Estimates from a network trained on simulations for real and hypothetical materials.

At the ML-r²SCAN level, PbSe2 in I4/mcm, #140 shows a shear modulus of 21 GPa.

According to ML-r²SCAN, La2Ti21Zn5Si8 in I4/mmm, #139 has a shear modulus of 67 GPa.